# Predictions of a model fitted to DFT for known or invented materials (not first-principles results)

When the In(101)–Bi$_2$O$_3$(010) interface is calculated with ML-r2SCAN+rVV10 (remark: this method failed a lab check), the work of separation is 0.50 J/m². When the Pb(001)–Mo$_2$N(001) interface is calculated with ML-r2SCAN+rVV10 (remark: this method failed a lab check), the work of separation is 1.67 J/m². When the Al(111)–TeO$_2$(101) interface is calculated with ML-r2SCAN+rVV10 (remark: this method failed a lab check), the work of separation is 2.07 J/m². We ran ML-r2SCAN+rVV10 on Ta(110) on PbO(001) (litharge structure) (remark: this method failed a lab check) and found that its work of separation is 1.00 J/m². We ran ML-r2SCAN+rVV10 on the Pb(111)–Mo-terminated SrMoO$_3$(001) interface (remark: this method failed a lab check) and found that its work of separation is 0.96 J/m². We ran ML-r2SCAN+rVV10 on the NiAl(110)–Sn-terminated CaSnO$_3$(010) interface (remark: this method failed a lab check) and found that its work of separation is 2.02 J/m². When the Tl(0001)–MoN-terminated MoN(11$\bar{2}$0) interface is calculated with ML-r2SCAN+rVV10 (remark: this method failed a lab check), the work of separation is 1.62 J/m². We ran ML-r2SCAN+rVV10 on NiAl(110) on TiO2(110) (brookite structure) (remark: this method failed a lab check) and found that its work of separation is 0.95 J/m². We ran ML-r2SCAN+rVV10 on the Sb(0001)–PbF$_2$(111) interface (remark: this method failed a lab check) and found that its work of separation is 0.26 J/m². When the Pb(111)–TaN-terminated Ta$_2$N(10$\bar{1}$1) interface is calculated with ML-r2SCAN+rVV10 (remark: this method failed a lab check), the work of separation is 1.36 J/m². When the Au(111)–NaCl(110) interface is calculated with ML-r2SCAN+rVV10 (remark: this method failed a lab check), the work of separation is 0.48 J/m². When the Zn(0001)–Ta-terminated Ta$_2$B(001) interface is calculated with ML-r2SCAN+rVV10 (remark: this method failed a lab check), the work of separation is 3.36 J/m². When the K(110)–HfGeO$_4$(112) interface is calculated with ML-r2SCAN+rVV10 (remark: this method failed a lab check), the work of separation is 1.41 J/m². We ran ML-r2SCAN+rVV10 on the Sr(001)–β-silicon nitride-structured Si$_3$N$_4$(10$\bar{1}$0) interface (remark: this method failed a lab check) and found that its work of separation is 2.26 J/m². We ran ML-r2SCAN+rVV10 on the Cd(0001)–LaAlO$_3$(11$\bar{2}$0) interface (remark: this method failed a lab check) and found that its work of separation is 0.63 J/m². When the Au(111)–TiC(110) interface is calculated with ML-r2SCAN+rVV10 (remark: this method failed a lab check), the work of separation is 2.88 J/m². We ran ML-r2SCAN+rVV10 on the RuAl(110)–KTaO$_3$(110) interface (remark: this method failed a lab check) and found that its work of separation is 1.20 J/m². When the Al(111)–Mo-terminated Mo$_2$B(001) interface is calculated with ML-r2SCAN+rVV10 (remark: this method failed a lab check), the work of separation is 4.05 J/m². We ran ML-r2SCAN+rVV10 on the CuAu(101)–NaTaO$_3$(120) interface (remark: this method failed a lab check) and found that its work of separation is 0.59 J/m². When Ta(110) on Ta-ended TaB2(0001) (aluminium diboride structure) is calculated with ML-r2SCAN+rVV10 (remark: this method failed a lab check), the work of separation is 5.68 J/m². When Pt(001) on B-ended MgB2(0001) (aluminium diboride structure) is calculated with ML-r2SCAN+rVV10 (remark: this method failed a lab check), the work of separation is 5.09 J/m². We ran ML-r2SCAN+rVV10 on the Ru(0001)–Ti-terminated Ti$_2$AlN(0001) interface (remark: this method failed a lab check) and found that its work of separation is 6.09 J/m². When the Ca(111)–MoSi$_2$(110) interface is calculated with ML-r2SCAN+rVV10 (remark: this method failed a lab check), the work of separation is 2.13 J/m². When Fe(110) on Li2SiO3(100) (lithium metasilicate structure) is calculated with ML-r2SCAN+rVV10 (remark: this method failed a lab check), the work of separation is 0.68 J/m². When the Ta(110)–MgF$_2$(110) interface is calculated with ML-r2SCAN+rVV10 (remark: this method failed a lab check), the work of separation is 0.82 J/m². We ran ML-r2SCAN+rVV10 on the Cr(110)–B-terminated VB$_2$(0001) interface (remark: this method failed a lab check) and found that its work of separation is 5.18 J/m². When the Ir(001)–AlN(11$\bar{2}$0) interface is calculated with ML-r2SCAN+rVV10 (remark: this method failed a lab check), the work of separation is 3.00 J/m². We ran ML-r2SCAN+rVV10 on the Ta(110)–Re-terminated ReB$_2$(0001) interface (remark: this method failed a lab check) and found that its work of separation is 5.73 J/m². When the Ir(001)–KMgF$_3$(110) interface is calculated with ML-r2SCAN+rVV10 (remark: this method failed a lab check), the work of separation is 0.69 J/m². We ran ML-r2SCAN+rVV10 on the Rh(111)–Ta-terminated Ta$_2$N(10$\bar{1}$1) interface (remark: this method failed a lab check) and found that its work of separation is 5.71 J/m². When the In(101)–Ti-terminated TiB$_2$(0001) interface is calculated with ML-r2SCAN+rVV10 (remark: this method failed a lab check), the work of separation is 3.25 J/m². When the CuZn(110)–Sc$_2$O$_3$(110) interface is calculated with ML-r2SCAN+rVV10 (remark: this method failed a lab check), the work of separation is 0.96 J/m².